Estimated by a model fitted to DFT

bixbyite In2O3, S in place of one O atom next to Ta replacing an In atom by surrogate HSE06 (remark: shallow levels aren't counted) → ε(+8/+4) above the valence band maximum 0.35 eV